Machine-learning estimates, not calculations

ML-estimated DFT-HSE06 predicts that Ba on Hf's site next to Li on Hf's site in monoclinic HfO2 (space group P21/c) has a binding energy (positive if they attract) (Ba_Hf(0) + Li_Hf(-1) → Ba_Hf–Li_Hf(-1)) of 2.44 eV.
ML-DFT-HSE06 predicts that Lu incorporated on the C sublattice next to a Si monovacancy (Lu<sub>C</sub>–V<sub>Si</sub>) in 3C-carborundum (space group F-43m, No. 216) (remark: shallow levels aren't counted) has a transition level above valence band (+2/+1) of 0.5 eV.